Estimates for ideal, clean interfaces

cubic C(100) covered by AgCoO2(0001); ML-predicted r2SCAN+rVV10; work of separation: 2.3 J/m²
Mg(10-11) covered by WC(11-20); ML-predicted r2SCAN+rVV10; work of separation: 2.7 J/m²
I4/mcm W5Si3(101) on Pnma SrCaSn(100); ML-predicted r2SCAN+rVV10 (remark: this method failed a lab check: work of separation); work of separation: 2 J/m²
I41/amd TaBO4(110) on Pnma BeAl2O4(100); ML-predicted r2SCAN+rVV10; work of separation: 1.2 J/m²
Mg(10-10) covered by NiSi(111); ML-predicted r2SCAN+rVV10; work of separation: 2.6 J/m²
RuGe(100) covered by V6Si5(010); ML-predicted r2SCAN+rVV10 (remark: this method failed a lab check: work of separation); work of separation: 3.5 J/m²
ZnIn2Se4(001) covered by ZrSiSe(001); ML-predicted r2SCAN+rVV10 (remark: this method failed a lab check: work of separation); work of separation: 0.3 J/m²
P63/mmc Os(0001) on C2/m Pt3Si(11-1); ML-predicted r2SCAN+rVV10; work of separation: 4.8 J/m²